Values estimated by a neural network for real and hypothetical materials (not first-principles results).

Task: estimate the ML-DFT (r2SCAN) result for the scandium zinc boride Sc2ZnB2 (space group P-3m1, no. 164).
Answer: plasma frequency 4.3 eV

Q: What does ML-DFT (r2SCAN) give for Sr2Ir intermetallic (space group Fm-3m, no. 225)?
A: The plasma frequency is 3.6 eV.

Q: What does ML-DFT (r2SCAN) give for La3PdAu3 intermetallic (space group Imm2, no. 44)?
A: The plasma frequency is 3.3 eV.

Q: What does ML-r2SCAN+U+rVV10 give for Eu4NbAg3Br2Cl16 (space group P4/mmm, no. 123)?
A: The plasma frequency is 0.5 eV.